Ga4O5F2 (space group C2/m) by ML-r²SCAN -> elastic stiffness C33 260 GPa
Pa-3 MgSe2(110) on Pnna GeAsSe(001) by ML-r2SCAN+rVV10 -> shortest distance across the interface 2.8 Å
Rb2CrCl4 (space group P-3m1) by ML-r²SCAN -> energy of the lowest non-ferromagnetic order relative to the ferromagnetic state 5 meV per magnetic atom
Ti15Ni3Au2 (space group P1) by ML-r²SCAN -> specific heat capacity at constant volume c$_V$ (T = 298 K) 0.36 J/g·K